Machine-learning estimates, not calculations

Task: estimate the ML-estimated HSE06 result for the Zr-As pair (Zr_Hf–As_O) in baddeleyite-type hafnium(IV) oxide.
Answer: association energy for (As_O-Zr_Hf)⁺³ from As_O⁺³ + Zr_Hf⁰ (> 0 is attractive) 0.15 eV

Task: estimate the estimated HSE06 result for Cl on C's site next to P on Si's site in 3C-SiC [F-43m].
Answer: association energy for Fermi energy at the conduction band edge (> 0 is attractive) 0.87 eV

Q: What does estimated HSE06 give for Be on Al's site next to F on O's site in alpha-Al2O3 [R-3c]?
A: The association energy for (Be_Al-F_O)⁰ from Be_Al⁻¹ + F_O⁺¹ (> 0 is attractive) is 1.02 eV.

Task: estimate the estimated HSE06 result for the Ni-S pair (Ni_i–S_C) in diamond (carbon).
Answer: association energy for Fermi energy at the conduction band edge (> 0 is attractive) 2.51 eV

Task: estimate the estimated HSE06 result for S on N's site next to interstitial Cr in wurtzite AlN [P63mc].
Answer: association energy for (S_N-Cr_i)⁺¹ from S_N⁺¹ + Cr_i⁰ (> 0 is attractive) 0.32 eV